BaLa4Mg5 (P4/mmm) by ML-DFT-r2SCAN -> estimated band gap E_g 0.0 eV
Rb2CeCl6 (P-3m1), (01-11) surface, from the bulk band edges by ML-r2SCAN+rVV10 -> valence band maximum below the vacuum level 7.7 eV
amorphous Hf-B-O-N (cation ratio Hf:B = 67:33, N/(N+O) = 0.1) by ML-r2SCAN+rVV10 (remark: a learned potential made the glass) -> Young modulus 128 GPa
ZrCuMn2O6 (R3) by ML-r2SCAN+U -> estimated band gap E_g 0.3 eV
H14C11O4 (Fdd2, no. 43) by ML-r2SCAN+rVV10 -> hole effective mass 9 m₀
amorphous Si0.691B0.309:H (19 at.% H, mass density 1.639 g cm⁻³) by ML-r2SCAN+rVV10 (remark: a learned potential made the glass) -> formation energy per atom 0.3 eV atom⁻¹
SiO2(100) (P41212) contacted by cubic Ir3Ge7(110) by ML-r2SCAN+rVV10 with HSE06 band edges (remark: this method failed a lab check) -> Schottky barrier Φ_n 3.8 eV
Cu(111)/LiCl(110) (rock salt structure) by ML-r2SCAN+rVV10 (remark: this method failed a lab check) -> work of separation W_sep 0.5 J m⁻²
1L WSSe (Se side down) in contact with graphite by ML-r2SCAN+rVV10 with HSE06 band edges (remark: this method failed a lab check) -> Schottky barrier Φ_n 1.2 eV
bilayer ZnTl2Se4 by ML-r2SCAN+rVV10 (remark: this method failed a lab check) -> ideal work of separation 0.32 J m⁻²
HgS2O6F2 (P-3, no. 147) by ML-DFT-HSE06 -> high-frequency relative permittivity 2.4
KxNa1−xTaO3 (x = 0.5)/BaSnxGe1−xO3 (x = 0.5) heterostructure, coherently strained to (001)-oriented SrSn0.5Ti0.5O3 by an ML model of a dielectric-dependent hybrid + SOC (remark: this method failed a lab check) -> valence band offset (K0.5Na0.5TaO3 relative to BaSn0.5Ge0.5O3) -0.1 eV
Zr2Si/BP(001) interface by ML-r2SCAN with HSE06 band edges (remark: this method failed a lab check) -> Schottky barrier Φ_n 1.0 eV
KAsF6 (R-3m) by ML-r2SCAN+rVV10 -> bulk modulus B_0 25 GPa
Na3AsSe3 (P213, no. 198) by ML-r2SCAN+rVV10 -> G 13 GPa
amorphous Si-Al-Ti-O-N (cation ratio Si:Al:Ti = 59:38:3, N/(N+O) = 0.23) by an ML model of a learned potential -> specific mass 2.7 g/cc
amorphous Si0.69Ta0.31Ox by ML-r2SCAN+rVV10 (remark: a learned potential made the glass) -> Young modulus 68 GPa
film of hexagonal MnBi(10-10) on rhombohedral AgScO2(01-12) by ML-r2SCAN+rVV10 (remark: this method failed a lab check) -> work of separation W_sep 0.7 J m⁻²
tetragonal BaTiO3(100) deposited on α-GaF3(10-14) by ML-r2SCAN+rVV10 with HSE06 band edges -> valence band offset (BaTiO3 relative to GaF3) 4.0 eV
Na3CO3Cl (R-3c, no. 167), missing oxygen atom (v_O) by ML-DD-RSH-CAM (remark: further charges may be stable) -> (0/-) acceptor level above the valence band 8.1 eV
ordered Mg0.8Zn0.2S (010) surface (Cmc21, no. 36) by ML-DFT-r2SCAN -> valence band maximum below the vacuum level 6.7 eV
Au(111) on Y2Si2O7(111) (thortveitite structure) by ML-r2SCAN+rVV10 (remark: this method failed a lab check) -> work of separation W_sep 0.6 J m⁻²
Sn18H24MnN14O6 (R-3, no. 148) by ML-DFT-HSE06 -> estimated band gap E_g 2.1 eV
high-temperature BaSiO3(001) contacted by tetragonal MoO2(100) by ML-r2SCAN+rVV10 with HSE06 band edges (remark: this method failed a lab check) -> Schottky barrier Φ_n 3.5 eV